Machine-learning estimates, not calculations

With ML-predicted HSE06, we obtain for the O_i defect adjacent to S on the O sublattice in β-Ga2O3 an energy lowering upon pairing, S_O(0) + O_i(-2) → S_O–O_i(-2) of 0.48 eV.

Calculations on Zr on the Al sublattice and a vacant Al site on neighbouring sites in cubic AlAs with surrogate HSE06 (remark: shallow levels aren't counted) yield a 0/-1 ionization level above the VBM of 0.76 eV.

With ML-HSE06, we obtain for the Ca_La-Zr_La complex in rhombohedral perovskite LaAlO3 (remark: shallow levels aren't counted) a thermodynamic +1/0 level above the valence band of 0.22 eV.

Calculations on an interstitial Cu atom next to an interstitial H atom in baddeleyite-type HfO2 with surrogate HSE06 yield a binding energy (Fermi level at mid-gap) of 0.02 eV.

With surrogate HSE06, we obtain for a complex of Be replacing a Sc atom and Re substituting for Sc in bixbyite Sc2O3 (remark: shallow levels aren't counted) a position of the +1/0 level above the VBM of 3.46 eV.

With ML-estimated HSE06, we obtain for the nearest-neighbour pair of Cu at an interstitial site and the Cu_i defect in ceria (CeO2) a binding energy at E_F = mid-gap of 0.22 eV.

With ML-HSE06, we obtain for Cl on O's site next to interstitial F in cuprite Cu2O (remark: shallow levels aren't counted) a 0/-2 level, VBM-referenced of 1.82 eV.

With ML-HSE06, we obtain for the Sn_Ga-Sr_Ga pair in α-GaN a binding energy (Fermi level at mid-gap) of 0.4 eV.

Calculations on the Be_Zr–V_Zr complex, q = -6 in monoclinic ZrO2 with estimated r2SCAN yield a migration barrier of 1.92 eV.

Calculations on a complex of Al substituting for Si and Na occupying one Si site at nearest-neighbour separation in β-Si3N4 with ML-estimated HSE06 yield a binding energy of the pair in charge state -4 of -1.77 eV.

With surrogate HSE06, we obtain for the Ag_Si-In_Si pair in diamond cubic Si an equilibrium binding energy at the conduction band's bottom of 0.49 eV.

With ML-predicted hybrid DFT (HSE06), we obtain for oxygen at the fluorine position complexed with interstitial vanadium in CaF2 (Fm-3m, cubic) an Eb (isolated defects minus complex) for (O_F-vanadium_i)[0] formed from O_F[1-] + vanadium_i[1+] of 1.06 eV.

Calculations on C_Al bound to a nearest-neighbour Al vacancy in charge state -2 in α-Al2O3 with estimated r2SCAN yield a hopping barrier for long-range diffusion of 2.78 eV.

Calculations on the S-on-O substitution and interstitial Mn on neighbouring sites in bixbyite In2O3 (Ia-3) with ML-estimated HSE06 yield a binding energy (positive if they attract) (Fermi level at the conduction band's bottom) of 0.14 eV.

With ML-estimated r2SCAN, we obtain for Ge_B with a neighbouring V_B with charge 0 in BAs (F-43m) (zinc-blende) a rate-limiting migration barrier of 3.89 eV.

Calculations on the Sb_W-Mn_i pair in 2H-WSe2 with ML-estimated HSE06 yield a binding energy (positive if they attract) (Sb_W(-1) + Mn_i(+3) → Sb_W–Mn_i(+2)) of 1.19 eV.

Calculations on Mn on Al's site next to interstitial Ni in wurtzite AlN (P63mc) with estimated HSE06 yield a charge-conserving binding energy for Mn_Al(+1) + Ni_i(+1) → Mn_Al–Ni_i(+2) of 0.43 eV.

With ML-predicted HSE06, we obtain for migration of interstitial S in CdTe (F-43m) (zinc-blende, charge +2) a migration barrier of 0.8 eV.

With surrogate HSE06, we obtain for the Zr_O-O_i complex in HfZrO4 (Pc) (an ordered alloy) a binding energy for all-neutral constituents of 5.06 eV.

With ML-estimated HSE06, we obtain for the +3 state of Mn in interstitial configuration in GaAs (F-43m) (zinc-blende) an energy barrier for diffusion (excluding formation) of 0.87 eV.

With ML-predicted HSE06, we obtain for Mn replacing a Ge atom paired with an extra, interstitial F atom in germanium a binding energy for Mn_Ge(+1) + F_i(-1) → Mn_Ge–F_i(0) of 0.77 eV.

With ML-predicted r2SCAN, we obtain for Y_Si with a neighbouring V_Si carrying total charge +3 in 3C-SiC a migration barrier of 5.15 eV.

With ML-predicted HSE06, we obtain for C on O's site next to C on O's site in cubic Y2O3 (remark: shallow levels aren't counted) a position of the +6/+4 level above the VBM of 1.76 eV.

With surrogate HSE06, we obtain for substitutional Na on the Zn sublattice next to Sb substituting for Zn in zinc-blende ZnS a binding energy in the neutral charge state of 3.01 eV.

Calculations on Sn(i) [+2] in GaP (zinc-blende) with ML-estimated r2SCAN yield an energy barrier for diffusion (excluding formation) of 1.34 eV.

With surrogate HSE06, we obtain for the Be_In-S_P complex in zinc-blende InP a fixed-charge binding energy (q = 0) of 0.43 eV.

With ML-estimated HSE06, we obtain for As in interstitial configuration in charge state +3 in BeO (wurtzite) a long-range migration barrier of 1.98 eV.

Calculations on an interstitial Fe atom in the first coordination shell of the O_Hf substitutional defect in HfSiO4 (I41/amd) with estimated HSE06 yield a binding energy (positive if they attract) (O_Hf(-4) + Fe_i(0) → O_Hf–Fe_i(-4)) of 3.5 eV.

With ML-HSE06, we obtain for a complex of Fe substituting for Zr and Ti replacing a Zr atom in zircon-type ZrSiO4 a binding energy (positive if they attract) (Fe_Zr(0) + Ti_Zr(0) → Fe_Zr–Ti_Zr(0)) of 0.04 eV.

With ML-predicted r2SCAN, we obtain for S_Te–V_Te pair [0] in ZnTe (zinc-blende) a long-range migration barrier of 1.92 eV.

With ML-predicted r2SCAN, we obtain for migration of interstitial tungsten in SnO (P4/nmm) (tetragonal, charge +2) an energy barrier for diffusion (excluding formation) of 1.26 eV.

With ML-HSE06, we obtain for C atom at an interstitial site with charge +4 in Si2N2O (orthorhombic) a kinetic barrier to long-range diffusion of 1.84 eV.